Surrogate-model predictions

Crystal & Functional & Remark & Work of separation [J/m²] \\
\hline
TaRu(101) on top of Zr$_5$Te$_4$(110) & ML-predicted r²SCAN+rVV10 & - & 2.03 \\
ferroelectric orthorhombic HfO$_2$(100) on top of LiOH(001) & ML-predicted r²SCAN+rVV10 & - & 1.09 \\
LaZn(110) on top of Ni$_2$In$_3$(0001) & ML-predicted r²SCAN+rVV10 & - & 2.33 \\
C2/m Ni3Sn4(001) on I4/mmm Rb2HgO2(001) & ML-predicted r²SCAN+rVV10 & this method failed a lab check: work of separation & 0.3 \\
Nb$_3$Te(100) on top of BaSnO$_3$(100) & ML-predicted r²SCAN+rVV10 & this method failed a lab check: work of separation & 3.04 \\
LaSeF(0001) on top of CaAgAs(10$\bar{1}$0) & ML-predicted r²SCAN+rVV10 & - & 1.8 \\
V$_3$S(110) on top of Li(111) & ML-predicted r²SCAN+rVV10 & - & 1.7 \\
Ca$_2$Ta$_2$O$_7$(110) on top of LiI(110) & ML-predicted r²SCAN+rVV10 & - & 0.46 \\
Nb$_5$Ge$_3$(101) on top of TbHg(110) & ML-predicted r²SCAN+rVV10 & - & 2.73 \\
Ir(100) on top of Ti$_2$GaN(10$\bar{1}$1) & ML-predicted r²SCAN+rVV10 & - & 4.9 \\
TiAl(101) on WB(112) (α-MoB structure) & ML-predicted r²SCAN+rVV10 & this method has passed no lab check, and failed one on pairs that react & 4.24 \\
P-6m2 GaSe(0001) on Cmcm CaPtO3(010) & ML-predicted r²SCAN+rVV10 & - & 0.73 \\